Surrogate-model predictions

Within ML-r2SCAN+rVV10, tetragonal Sr₄P₂O(101) on a cubic GaSb(110) substrate is found to have a separation work of 0.82 J/m^2.

Within ML-r2SCAN+rVV10, P4/mbm Mo3B2(201) on P63/mmc Hf2S(0001) is found to have a separation work of 4.52 J/m^2.

hexagonal Ru(0001) on a rhombohedral NaN₃(011̄2) substrate was studied in ML-r2SCAN+rVV10 (remark: this method failed a lab check: work of separation), where its separation work equals 0.74 J/m^2.

Pm-3m ScRh3(100) on P-3m1 La2O2S(01-11) was studied in ML-r2SCAN+rVV10 (remark: this method failed a lab check: work of separation), where its separation work equals 1.71 J/m^2.

hexagonal NbAu₂(112̄0) on a cubic SrTiO₃(100) substrate was studied in ML-r2SCAN+rVV10 (remark: this method failed a lab check: work of separation), where its separation work equals 2.12 J/m^2.

tetragonal Cu₂CdSnS₄(001) on an orthorhombic Bi₂SiO₅(100) substrate was studied in ML-r2SCAN+rVV10, where its separation work equals 0.56 J/m^2.

orthorhombic Pd₂B(010) on a Nowotny–Juza LiZnN(100) substrate was studied in ML-r2SCAN+rVV10 (remark: this method failed a lab check: work of separation), where its separation work equals 2.11 J/m^2.

Within ML-r2SCAN+rVV10, hexagonal close-packed Lu(0001) on a hexagonal YSi₂(101̄1) substrate is found to have a separation work of 2.48 J/m^2.

Pmmn Cu3Sn(100) on Fm-3m CeO2(110) was studied in ML-r2SCAN+rVV10 (remark: this method failed a lab check: work of separation), where its separation work equals 0.96 J/m^2.

cubic LaAlO₃(100) on a scheelite-type CaWO₄(001) substrate was studied in ML-r2SCAN+rVV10, where its separation work equals 1.6 J/m^2.

cubic NiMnSb(100) on a rhombohedral Cs₂O(101̄4) substrate was studied in ML-r2SCAN+rVV10 (remark: this method failed a lab check: work of separation), where its separation work equals 1.46 J/m^2.

Within ML-r2SCAN+rVV10, rhombohedral KLaO₂(101̄4) on a cubic SrN₂O₆(110) substrate is found to have a separation work of 0.54 J/m^2.